Estimates for ideal, clean interfaces

At the ML-estimated r2SCAN+rVV10 level, C2221 Y3TaO7(010) on I-4 Cu2ZnSnS4(001) shows a work of separation (WoS) of 1.4 J/m².

According to ML-estimated r2SCAN+rVV10, a SnSe(010) [Cmcm]/CaF<sub>2</sub>(110) [Fm-3m] junction has a work of separation (WoS) of 0.38 J/m².

At the ML-estimated r2SCAN+rVV10 level, Fm-3m Na2O(110) on F-43m YNiSb(110) shows a work of separation (WoS) of 1.08 J/m².

According to ML-estimated r2SCAN+rVV10, P4/mmm CuAu(101) on P-3m1 La2O3(01-11) (remark: this method failed a lab check: work of separation) has a work of separation (WoS) of 0.91 J/m².

According to ML-estimated r2SCAN+rVV10, P4/mmm NbIr(101) on P6/mmm Li3N(11-20) (remark: this method failed a lab check: work of separation) has a work of separation (WoS) of 2.69 J/m².

According to ML-estimated r2SCAN+rVV10, a Nb<sub>5</sub>Ge<sub>3</sub>(101) [I4/mcm]/V<sub>2</sub>GaC(0001) [P6<sub>3</sub>/mmc] junction has a work of separation (WoS) of 4.74 J/m².

According to ML-estimated r2SCAN+rVV10, a MnPd(001) [P4/mmm]/ZnSe<sub>2</sub>(100) [Pa-3] junction (remark: this method failed a lab check: work of separation) has a work of separation (WoS) of 2.35 J/m².

At the ML-estimated r2SCAN+rVV10 level, Al(001) on top of LaAlO<sub>3</sub>(11−20) (remark: this method failed a lab check: a work of adhesion's change between two substrates) shows an interfacial cleavage energy of 1.33 J/m².

According to ML-estimated r2SCAN+rVV10, I4/mcm Co2B(110) on Fd-3m HfW2(111) has a work of separation (WoS) of 5.23 J/m².

According to ML-estimated r2SCAN+rVV10, Fm-3m LaSe(100) on Fm-3m YSe(100) has a work of separation (WoS) of 0.6 J/m².

At the ML-estimated r2SCAN+rVV10 level, a MgAu(110) [Pm-3m]/GaS(0001) [P6<sub>3</sub>/mmc] junction (remark: this method failed a lab check: work of separation) shows a work of separation (WoS) of 0.42 J/m².

According to ML-estimated r2SCAN+rVV10, a GdNbO<sub>4</sub>(22-1) [C2/c]/Si(111) [Fd-3m] junction has a work of separation (WoS) of 1.84 J/m².

At the ML-estimated r2SCAN+rVV10 level, a CdSe(111)A [F-43m]/ZnGeO<sub>3</sub>(0001) [R-3] junction shows a work of separation (WoS) of 0.61 J/m².

At the ML-estimated r2SCAN+rVV10 level, a TiB<sub>2</sub>(10-12) [P6/mmm]/Rb<sub>2</sub>SnCl<sub>6</sub>(100) [Fm-3m] junction (remark: this method failed a lab check: work of separation) shows a work of separation (WoS) of 1.43 J/m².

According to ML-estimated r2SCAN+rVV10, a TiO(20-1) [C2/m]/TaC(100) [Fm-3m] junction has a work of separation (WoS) of 1.91 J/m².

At the ML-estimated r2SCAN+rVV10 level, a Bi<sub>2</sub>O<sub>2</sub>Te(103) [I4/mmm]/Te(10-10) [P3<sub>1</sub>21] junction shows a work of separation (WoS) of 0.36 J/m².